Estimates for ideal, clean interfaces

YCuS₂(001)/K₂PdCl₄(100) stack
functional: ML-r2SCAN+rVV10
work of interfacial separation: 0.26 J/m2

HfTe₂(0001)/DyCl₃(021) stack
functional: ML-r2SCAN+rVV10
remark: this method failed a lab check: work of separation
work of interfacial separation: 0.17 J/m2

I-43d Y2C3(100) on Pm-3m CoGa(110)
functional: ML-r2SCAN+rVV10
work of interfacial separation: 2.2 J/m2

TiH₂(112)/Ir(110) stack
functional: ML-r2SCAN+rVV10
work of interfacial separation: 4.02 J/m2

Nb(110)/LaCrO₃(110) stack
functional: ML-r2SCAN+rVV10
remark: this method failed a lab check: work of separation
work of interfacial separation: 2.67 J/m2

K₃OI(100)/monoclinic BiVO₄(010) stack
functional: ML-r2SCAN+rVV10
work of interfacial separation: 1.63 J/m2

HfC(100)/Fe₃Al₂Si₄(021) stack
functional: ML-r2SCAN+rVV10
work of interfacial separation: 2.62 J/m2

Pd(111)/Ti₃AlN(111) stack
functional: ML-r2SCAN+rVV10
work of interfacial separation: 5.28 J/m2

SrTiO₃(100)/LaN(100) stack
functional: ML-r2SCAN+rVV10
work of interfacial separation: 3.36 J/m2

PrPt₂(111)/PdSb₂(111) stack
functional: ML-r2SCAN+rVV10
work of interfacial separation: 2.79 J/m2

R-3m Sb(0001) on P6/mmm Li3N(11-20)
functional: ML-r2SCAN+rVV10
remark: this method failed a lab check: work of separation
work of interfacial separation: 0.82 J/m2

IrSi(011)/ZnF₂(101) stack
functional: ML-r2SCAN+rVV10
remark: this method failed a lab check: work of separation
work of interfacial separation: 0.9 J/m2